# Machine-learning estimates for known or invented materials

ML-r2SCAN+rVV10 run on Rb2 S3 Zr1 (space group Cmcm, orthorhombic), T = 300 K finished: isotopically pure lattice thermal conductivity = 0.86 W m⁻¹ K⁻¹
ML-DFT-r2SCAN run on Cu3 Ge1 Hg2 O7 (space group C2/c, monoclinic), T = 300 K finished: isotopically pure lattice thermal conductivity = 2.51 W m⁻¹ K⁻¹
ML-DFT-r2SCAN run on O5 Ru1 Si1 Sr1 (space group C2/c, monoclinic), T = 300 K finished: isotopically pure lattice thermal conductivity = 5.8 W m⁻¹ K⁻¹
ML-DFT-r2SCAN run on Cs1 Ge1 K1 Se3 (space group C2/m, monoclinic), T = 300 K finished: isotopically pure lattice thermal conductivity = 0.41 W m⁻¹ K⁻¹
ML-DFT-r2SCAN run on LuTaO4 (space group P2/c), at 300 K finished: isotopically pure lattice thermal conductivity = 5.5 W m⁻¹ K⁻¹
ML-DFT-r2SCAN run on Ga4 Ge3 (space group P6_3/m, hexagonal) finished: average lattice thermal conductivity κL at 300 K without isotope scattering (Boltzmann transport equation, r2SCAN) = 5.1 W m⁻¹ K⁻¹
ML-r2SCAN+U run on Fe1 Mo1 O7 V1 (space group Cmcm, orthorhombic), T = 300 K finished: isotopically pure lattice thermal conductivity = 2.48 W m⁻¹ K⁻¹
ML-DFT-r2SCAN run on Al1 Cs2 Ga2 Te6 Tl1 (space group Cm, monoclinic), temperature: 300 finished: average lattice thermal conductivity κL at 300 K without isotope scattering (Boltzmann transport equation, r2SCAN) = 0.240 W m⁻¹ K⁻¹
ML-DFT-r2SCAN run on F7 K3 Mg2 (space group Cm, monoclinic) finished: average lattice thermal conductivity κL at 300 K without isotope scattering (Boltzmann transport equation, r2SCAN) = 2.15 W m⁻¹ K⁻¹
ML-r2SCAN+rVV10 run on CsYMg5Hg2Se9 (space group P1), at 300 K finished: isotopically pure lattice thermal conductivity = 0.70 W m⁻¹ K⁻¹
ML-r2SCAN+rVV10 run on O2 Sc2 Te1 (space group Immm, orthorhombic) finished: average lattice thermal conductivity κL at 300 K without isotope scattering (Boltzmann transport equation, r2SCAN) = 8.6 W m⁻¹ K⁻¹
ML-DFT-r2SCAN run on Ba3 Ga1 N3 (space group P6_3/m, hexagonal), T = 300 K finished: isotopically pure lattice thermal conductivity = 2.33 W m⁻¹ K⁻¹